1. SnSeS [C2/m, no. 12]: ML-r²SCAN+rVV10 single-crystal elastic constant C13 21 GPa
2. Sn$_8$C$_3$ON$_4$ [R$\bar{3}$m, no. 166]: ML-r²SCAN single-crystal elastic constant C13 68 GPa
3. AuTiHfC [Cmcm, no. 63]: ML-r²SCAN single-crystal elastic constant C13 121 GPa
4. LaY$_3$Si$_8$ [P$\bar{4}$m2, no. 115]: ML-r²SCAN single-crystal elastic constant C13 61 GPa
5. AuYbSb [P6$_3$mc, no. 186]: ML-r²SCAN single-crystal elastic constant C13 41 GPa
6. PtSi$_4$P$_4$ [P1, no. 1]: ML-r²SCAN+rVV10 single-crystal elastic constant C13 71 GPa
7. Sc$_6$N$_2$OS$_3$ [C2/m, no. 12]: ML-r²SCAN single-crystal elastic constant C13 78 GPa
8. Zn$_2$RuCa$_2$ [C2/m, no. 12]: ML-r²SCAN single-crystal elastic constant C13 33 GPa
9. Sc2NbNi3 [P63/mmc]: ML-r²SCAN single-crystal elastic constant C13 99 GPa
10. Zr16GaSi3C2N6 [R-3m]: ML-r²SCAN single-crystal elastic constant C13 103 GPa
11. Ni$_2$Y$_2$Ba$_3$Ge$_7$ [Pmm2, no. 25]: ML-r²SCAN single-crystal elastic constant C13 40 GPa
12. Y$_2$Sc$_3$Te$_5$Pd$_5$O$_5$ [P4/nmm, no. 129]: ML-r²SCAN single-crystal elastic constant C13 51 GPa
13. PbInScSrO$_6$ [P2$_1$/c, no. 14]: ML-r²SCAN+U single-crystal elastic constant C13 101 GPa
14. Mo$_3$NiZn$_5$V$_8$Ti$_{15}$ [I4/mmm, no. 139]: ML-r²SCAN single-crystal elastic constant C13 97 GPa
15. Al$_2$HgSe$_4$ [I$\bar{4}$, no. 82]: ML-r²SCAN single-crystal elastic constant C13 32 GPa
16. Cu$_9$Ti [C2/m, no. 12]: ML-r²SCAN single-crystal elastic constant C13 112 GPa
17. LiV4Bi2O14 [Cmmm]: ML-r²SCAN+U+rVV10 single-crystal elastic constant C13 51 GPa
18. GaRhMg [P$\bar{6}$2m, no. 189]: ML-r²SCAN single-crystal elastic constant C13 87 GPa
19. NpBr$_4$F [I4/m, no. 87]: ML-r²SCAN single-crystal elastic constant C13 7 GPa
20. ScGaTeO6 [P-31c]: ML-r²SCAN single-crystal elastic constant C13 113 GPa
21. Ni$_3$Cu$_6$Co$_5$Zr$_8$Hf$_6$ [P2$_1$/m, no. 11]: ML-r²SCAN single-crystal elastic constant C13 101 GPa
22. TiAg$_4$O$_4$ [Fdd2, no. 43]: ML-r²SCAN single-crystal elastic constant C13 77 GPa
23. NiZnSiO$_4$ [Pnma, no. 62]: ML-r²SCAN+U single-crystal elastic constant C13 103 GPa
24. GdCuBi3PdAu2 [Cc]: ML-r²SCAN single-crystal elastic constant C13 65 GPa